Estimates, from a fitted model

# ML-estimated enthalpy of formation [eV/atom]; ML-estimated volume per atom [Å³]
EuOF is -3.81, 13.79
K₂GeO₃ is -2.08, 17.18
Pt₁.₄Rh₀.₆Al₅ is -0.78, 15.49
YNi₂Cl₇ is -1.62, 23.3
Al₀.₂₇Cr₀.₇₃Ru is -0.16, 13.28
Eu₂Pt₂O₇ is -2.00, 12.34
P3Os8 is -0.12, 13.52
RbRuO3 is -1.39, 15.79
Zr₃Pb₂ [P4₂/mnm, no. 136] is -0.50, 23.0
Pt0.1862Ca0.7448Mg2.061Al0.008 is -0.21, 26.5
Mn4Nb2S9 is -1.07, 19.04
Zn₁₁Er [I4₁/amd, no. 141] is -0.23, 15.72
Re2Te7 is -0.07, 28.2
Rb₂W₃O₁₀ is -2.27, 15.22
SbOI is -0.93, 25.4
ScNi9O24 is -0.89, 10.22